Estimates from a network trained on simulations for real and hypothetical materials:

AgFe3Nb2Se13 in Pnma | ML-rev-vdW-DF2 | formation energy -0.44 eV per atom
Ga0.4375Al0.5625P/Al0.375In0.625P on GaAs(001) | ML-HSE06 with spin–orbit coupling (remark: this method failed a lab check) | CBO (In0.625Al0.375P relative to Al0.5625Ga0.4375P) 0.39 eV
amorphous strontium magnesium oxide (Mg/(Sr+Mg) = 0.41) | ML-r²SCAN+rVV10 (remark: a learned potential made the glass) | density ρ 3.98 g/cc
NbTaNd2O8 in C2 | ML-r²SCAN, quasi-harmonic to first order | mean linear thermal expansion coefficient at 300 K from r2SCAN 11.6 10⁻⁶/K
monolayer arsenene on Cu3Au(111) | ML-r²SCAN+rVV10 | rigid work of separation 1.07 J m⁻²
Ba3MgAsNbO9 in P3m1 | ML-r2SCAN meta-GGA | electron effective mass 1.09 m0
C10H8O2 in P-1, temperature: 300 | ML-r2SCAN meta-GGA | r2SCAN-BTE orientationally averaged lattice thermal conductivity at 300 K in the isotopically pure limit 2.28 W m-1 K-1
CaY2IrO6 in P21/c | ML-PBEsol+U | high-frequency dielectric constant 5.99